# A fitted model's guesses for real and hypothetical materials (not first-principles results)

ML-r2SCAN meta-GGA run on molybdenum(VI) oxide (P-1, #2), 300 K finished: κL (isotopically pure) = 5.5 W m-1 K-1
ML-r2SCAN+rVV10 run on non-crystalline Zr₀.₃₃Hf₀.₂₆Ta₀.₂₆Si₀.₁₅O₂.₁₃ (remark: a learned potential made the glass) finished: formation energy relative to the pure elements = -3.37 eV atom⁻¹
ML-r2SCAN with HSE06 band edges run on ordered Zn₀.₂₅Mg₀.₇₅CO₃ (R32, #155), Mn substitutional on Mg (remark: further charges may be stable) finished: transition level ε(0/-) measured from the VBM = 6.13 eV
ML-r2SCAN+rVV10 run on CuBiTe₂ (copper bismuth telluride) (R3m, #160), 300 K finished: κL (isotopically pure) = 1.63 W m-1 K-1
ML-r2SCAN with HSE06 band edges run on Zr2Rh on ZnSe(001) (remark: this method failed a lab check) finished: n-type Schottky barrier = 0.91 eV
ML-r2SCAN meta-GGA run on Tl₇NaSn₈O₁₂ (thallium sodium tin oxide) (R32, #155), (0001)-oriented surface finished: valence band maximum below the vacuum level = 4.44 eV
ML-r2SCAN meta-GGA run on CdCu₂SiTe₂S₂ (Pnnm, #58) finished: directionally averaged lattice thermal conductivity κl at 300 K for a monoisotopic composition (Peierls–Boltzmann equation, r2SCAN) = 2.23 W m-1 K-1
ML-r2SCAN meta-GGA run on Cu₆Ge₃Sb (C2, #5) finished: formation enthalpy = 0.08 eV atom⁻¹